Estimated by a model fitted to DFT

Task: estimate the surrogate r²SCAN+rVV10 result for the Fm-3m NiSi2(110)/F-43m GaSb(110) interface (remark: this method failed a lab check: work of separation).
Answer: work of separation 0.98 J/m²

Task: estimate the surrogate r²SCAN+rVV10 result for the I4/m Nb4N5(100)/I41/amd Sn(101) interface.
Answer: work of separation 1.4 J/m²

Task: estimate the surrogate r²SCAN+rVV10 result for the Pm-3m NbRh3(100)/P-421c Pd4Se(100) interface.
Answer: work of separation 5.11 J/m²

Q: What does surrogate r²SCAN+rVV10 give for the R-3m LiPb(10-11)/C2/c SrSiO3(11-1) interface (remark: this method failed a lab check: work of separation)?
A: The work of separation is 0.87 J/m².

Task: estimate the surrogate r²SCAN+rVV10 result for the Imma BaAg2(011)/Pm-3m CoGa(110) interface.
Answer: work of separation 1.64 J/m²

Task: estimate the surrogate r²SCAN+rVV10 result for the P6/mmm LaGa2(0001)/P63/mmc Tb(10-11) interface.
Answer: work of separation 2.6 J/m²

Q: What does surrogate r²SCAN+rVV10 give for the R-3m Pt2Te3(0001)/P63mc CdS(0001)A interface (remark: this method failed a lab check: work of separation)?
A: The work of separation is 0.35 J/m².

Q: What does surrogate r²SCAN+rVV10 give for CuZn(110) on Ca-ended CaZrO3(010) (orthorhombic perovskite structure) (remark: this method failed a lab check: a work of adhesion's change between two substrates)?
A: The work of separation is 1.01 J/m².

Q: What does surrogate r²SCAN+rVV10 give for Ni(111) deposited on BaWO4(101) (remark: this method failed a lab check: a work of adhesion's change between two substrates)?
A: The work of separation is 0.69 J/m².

Q: What does surrogate r²SCAN+rVV10 give for CuAu(101) deposited on V-terminated V3Si(001) (remark: this method has passed no lab check, and failed one on pairs that react)?
A: The work of separation is 3.15 J/m².

Q: What does surrogate r²SCAN+rVV10 give for the Fm-3m MgO(100)/P-3m1 CaCd2Sb2(10-11) interface?
A: The work of separation is 0.41 J/m².

Task: estimate the surrogate r²SCAN+rVV10 result for P21/m Nb2Se3(10-1) on P-3m1 PtTe2(0001).
Answer: work of separation 0.38 J/m²

Q: What does surrogate r²SCAN+rVV10 give for the I4/mcm Ba3SiO5(110)/P63mc ZnO(11-20) interface?
A: The work of separation is 1.59 J/m².

Q: What does surrogate r²SCAN+rVV10 give for the R-3m Ti5Al2C3(0001)/Cmcm ZrSi(010) interface?
A: The work of separation is 4.12 J/m².

Task: estimate the surrogate r²SCAN+rVV10 result for the Fd-3m MgIn2S4(100)/Fm-3m Ar(100) interface.
Answer: work of separation 0.14 J/m²

Task: estimate the surrogate r²SCAN+rVV10 result for the P3112 V6C5(0001)/Pa-3 RuTe2(111) interface (remark: this method failed a lab check: work of separation).
Answer: work of separation 2.8 J/m²

Q: What does surrogate r²SCAN+rVV10 give for Be(0001) on TiO2-ended SrTiO3(001) (cubic perovskite structure) (remark: this method failed a lab check: a work of adhesion's change between two substrates)?
A: The work of separation is 1.24 J/m².

Q: What does surrogate r²SCAN+rVV10 give for the Pm-3m Pd3Sn(111)/Fm-3m Pb(110) interface?
A: The work of separation is 1.95 J/m².

Q: What does surrogate r²SCAN+rVV10 give for Pt(001) on MoSi2(110) (molybdenum disilicide structure) (remark: this method has passed no lab check, and failed one on pairs that react)?
A: The work of separation is 4.71 J/m².

Q: What does surrogate r²SCAN+rVV10 give for the Fm-3m ThGe(100)/I-42d CdGeAs2(101) interface (remark: this method failed a lab check: work of separation)?
A: The work of separation is 1.13 J/m².

Task: estimate the surrogate r²SCAN+rVV10 result for TiAl(101) on ZrSiO4(100) (zircon structure) (remark: this method failed a lab check: a work of adhesion's change between two substrates).
Answer: work of separation 1.34 J/m²

Q: What does surrogate r²SCAN+rVV10 give for K(110) deposited on MgF2(101) (remark: this method failed a lab check: a work of adhesion's change between two substrates)?
A: The work of separation is 0.35 J/m².

Q: What does surrogate r²SCAN+rVV10 give for Ca(111) on BeAl2O4(101) (olivine structure) (remark: this method failed a lab check: a work of adhesion's change between two substrates)?
A: The work of separation is 1.61 J/m².

Q: What does surrogate r²SCAN+rVV10 give for the P-3m1 Co2AlSi2(11-20)/Fm-3m Co(100) interface?
A: The work of separation is 3.86 J/m².

Task: estimate the surrogate r²SCAN+rVV10 result for the P6/mmm CoSn(20-21)/Fm-3m Ir(100) interface.
Answer: work of separation 4.22 J/m²

Task: estimate the surrogate r²SCAN+rVV10 result for Pm-3n V3Ge(100) on P41212 SiO2(001) (remark: this method failed a lab check: work of separation).
Answer: work of separation 3.19 J/m²

Task: estimate the surrogate r²SCAN+rVV10 result for the P63/mmc Mg(0001)/P63mc GaN(10-10) interface (remark: this method failed a lab check: work of separation).
Answer: work of separation 1.93 J/m²

Q: What does surrogate r²SCAN+rVV10 give for the Pnma SrNbO3(100)/Cmc21 Sr2Nb2O7(010) interface (remark: this method failed a lab check: work of separation)?
A: The work of separation is 2.74 J/m².

Task: estimate the surrogate r²SCAN+rVV10 result for Fm-3m Cu(110) on P42/mnm V8N(100).
Answer: work of separation 4.26 J/m²

Q: What does surrogate r²SCAN+rVV10 give for Fd-3m LuIr2(110) on P6/mmm YSi2(10-11)?
A: The work of separation is 3.71 J/m².

Task: estimate the surrogate r²SCAN+rVV10 result for Fd-3m MgCu2(111) on Fm-3m Mg2Sn(111) (remark: this method failed a lab check: work of separation).
Answer: work of separation 2.27 J/m²

Task: estimate the surrogate r²SCAN+rVV10 result for the I-42d ZnSiAs2(100)/Pm-3m KMgF3(100) interface.
Answer: work of separation 0.25 J/m²